- tetragonal Li2CdTiSe4 [I-42m]: ML-r²SCAN+rVV10 bulk modulus K 37.1 GPa
- Sc2ZrGa3 [Cmmm]: ML-r²SCAN formation energy from the elements -0.60 eV/atom
- orthorhombic BaZn2TeSe2 [Cmc21]: ML-r²SCAN+rVV10 formation energy from the elements -1.20 eV/atom
- hexagonal LaMg3As3 [P63/mmc], As self-interstitial (As_{i}), optimal growth conditions for forming the defect: ML-r²SCAN+rVV10 with HSE06 band edges (remark: further charges may be stable) defect formation energy at mid-gap 2.04 eV
- tetragonal ThGa3Si5Pt4 [P4/nmm]: ML-r²SCAN modulus of elasticity in shear 47.8 GPa
- monoclinic ordered Sn0.5Ge0.5O2 [P21/c], (1 0 0) surface plane: ML-r²SCAN+rVV10 ionisation energy 8.22 eV
- rhombohedral K2Ba3O4 [R-3m]: ML-r²SCAN bulk modulus K 46.0 GPa
- hexagonal CaSnCu2 [P63mc]: ML-r²SCAN bulk modulus K 64 GPa
- stack with a mixed oxide of dysprosium (75%) and cerium (25%) between amorphous SiO2 and amorphous HfO2: ML-r²SCAN (remark: a learned potential made the glass; this method failed a lab check; the HfO2 is largely crystalline) Vt shift -0.437 V
- Sr2Pt3Fe [Pmm2]: ML-r²SCAN unscreened plasma frequency 3.03 eV
- hexagonal SrAl2P2 [P63/mmc], (10-11) surface plane, from the bulk band edges: ML-r²SCAN+rVV10 ionisation energy 2.92 eV
- monoclinic AuAsO4 [C2/c], Co dopant on an As site (Co_{As}): ML-HSE (remark: further charges may be stable) (0/−) CTL above the VBM 1.57 eV